Estimated by a model fitted to DFT

Q: What does estimated HSE06 hybrid DFT give for an Al–Ti defect pair (Al_Si–Ti_C) in 4H-silicon carbide?
A: The Eb (energy cost of separating the pair) for (Al_Si-Ti_C) (q = 0) formed from Al_Si (q = -1) + Ti_C (q = +1) is 0.92 eV.

Task: estimate the surrogate HSE06 hybrid DFT result for a Ti–H defect pair (Ti_B–H_i) in cubic boron nitride (space group F-43m) (remark: shallow levels aren't counted).
Answer: (+1/+2) double donor level above the valence band 2.65 eV

Task: estimate the estimated HSE06 hybrid DFT result for a Be–Ge defect pair (Be_Ti–Ge_Ti) in anatase (titanium dioxide).
Answer: Eb (energy cost of separating the pair) for neutral pair from neutral constituents 0.31 eV

Q: What does ML-predicted HSE06 hybrid DFT give for an As–Ni defect pair (As_O–Ni_i) in ferroelectric orthorhombic hafnium oxide?
A: The Eb (energy cost of separating the pair) for (As_O-Ni_i) (q = -3) formed from As_O (q = -1) + Ni_i (q = -2) is 0.53 eV.

Task: estimate the ML-estimated HSE06 hybrid DFT result for C on O's site next to Li on Si's site in α-quartz SiO2 (space group P3221).
Answer: Eb (energy cost of separating the pair) for (C_O-Li_Si) (q = -5) formed from C_O (q = -2) + Li_Si (q = -3) -4.06 eV

Q: What does ML-estimated r2SCAN meta-GGA give for diffusion of interstitial Sb in θ-alumina (+3 charge state)?
A: The migration barrier is 1.49 eV.

Task: estimate the ML-predicted HSE06 hybrid DFT result for a Mn–N defect pair (Mn_i–N_i) in wurtzite gallium nitride.
Answer: Eb (energy cost of separating the pair) for neutral pair from neutral constituents 1.76 eV

Task: estimate the estimated HSE06 hybrid DFT result for a Lu–H defect pair (Lu_Ga–H_i) in β-gallium oxide.
Answer: Eb (energy cost of separating the pair) for neutral pair from neutral constituents 0.1 eV

Q: What does surrogate HSE06 hybrid DFT give for Ge on Si's site next to Pt on Si's site in diamond cubic Si (space group Fd-3m) (remark: shallow levels aren't counted)?
A: The (+1/+2) double donor level above the valence band is 0.01 eV.

Q: What does estimated HSE06 hybrid DFT give for a Zn–vacancy defect pair (Zn_In–v_In) in bixbyite indium oxide (space group Ia-3)?
A: The Eb (energy cost of separating the pair) for (Zn_In-v_In) (q = -4) formed from Zn_In (q = -1) + v_In (q = -3) is -0.97 eV.

Task: estimate the estimated HSE06 hybrid DFT result for a Cd–H defect pair (Cd_Zr–H_i) in monoclinic zirconia (remark: shallow levels aren't counted).
Answer: (-1/0) acceptor level above the valence band 0.96 eV

Q: What does ML-HSE06 hybrid DFT give for a vacancy–Co defect pair (v_Ge–Co_i) in α-quartz germanium dioxide (space group P3_121)?
A: The Eb (energy cost of separating the pair) for neutral pair from neutral constituents is 5.92 eV.

Q: What does ML-predicted HSE06 hybrid DFT give for Mg on Si's site next to interstitial C in beta-Si3N4 (space group P63/m)?
A: The Eb (energy cost of separating the pair) for neutral pair from neutral constituents is 4.42 eV.

Task: estimate the estimated HSE06 hybrid DFT result for an Al–Mn defect pair (Al_Ga–Mn_i) in CuAu-I ordered InGaAs2 (space group P-4m2) (atomically ordered alloy).
Answer: Eb (energy cost of separating the pair) for (Al_Ga-Mn_i) (q = +2) formed from Al_Ga (q = 0) + Mn_i (q = +2) 0.06 eV

Task: estimate the ML-predicted HSE06 hybrid DFT result for a pair made of Br incorporated on the As sublattice and S incorporated on the As sublattice in GaAs (remark: shallow levels aren't counted).
Answer: (+1/+3) transition level above the valence band 0.72 eV

Q: What does estimated HSE06 hybrid DFT give for diffusion of interstitial P in wurtzite beryllium oxide (+1 charge state)?
A: The migration barrier is 1.58 eV.

Q: What does estimated HSE06 hybrid DFT give for Ga on O's site next to S on O's site in Cu2O (space group Pn-3m)?
A: The Eb (energy cost of separating the pair) for (Ga_O-S_O) (q = -1) formed from Ga_O (q = -1) + S_O (q = 0) is 0.24 eV.

Q: What does surrogate HSE06 hybrid DFT give for a P–Y defect pair (P_Zn–Y_Zn) in wurtzite zinc oxide (space group P6_3mc) (remark: shallow levels aren't counted)?
A: The (+2/+4) transition level above the valence band is 1.24 eV.

Task: estimate the estimated HSE06 hybrid DFT result for a P–H defect pair (P_N–H_i) in wurtzite aluminum nitride (space group P6_3mc) (remark: shallow levels aren't counted).
Answer: (-1/+1) transition level above the valence band 3.41 eV

Q: What does estimated HSE06 hybrid DFT give for In on Sr's site next to Mo on Ti's site in tetragonal SrTiO3 (space group I4/mcm)?
A: The Eb (energy cost of separating the pair) for neutral pair from neutral constituents is 0.01 eV.

Q: What does estimated r2SCAN meta-GGA give for Pt migration by the interstitial mechanism in GaP (space group F-43m) (zinc-blende, charge +2)?
A: The migration barrier is 0.89 eV.

Q: What does estimated HSE06 hybrid DFT give for a Ga–In defect pair (Ga_Hf–In_Zr) in monoclinic HZO (space group Pc) (atomically ordered alloy) (remark: shallow levels aren't counted)?
A: The (-2/0) transition level above the valence band is 1.17 eV.

Task: estimate the ML-estimated HSE06 hybrid DFT result for a Ba–Ga defect pair (Ba_Sn–Ga_Sn) in α-tin monoxide (space group P4/nmm) (remark: shallow levels aren't counted).
Answer: (-1/+1) transition level above the valence band 0.21 eV

Q: What does ML-estimated HSE06 hybrid DFT give for a Na–Na defect pair (Na_La–Na_La) in hexagonal lanthanum oxide?
A: The Eb (energy cost of separating the pair) for (Na_La-Na_La) (q = 0) formed from Na_La (q = 0) + Na_La (q = 0) is 0.92 eV.

Q: What does ML-predicted HSE06 hybrid DFT give for a Be–F defect pair (Be_Ca–F_i) in cubic calcium fluoride (space group Fm-3m)?
A: The Eb (energy cost of separating the pair) for Fermi energy at the conduction band edge is -0.34 eV.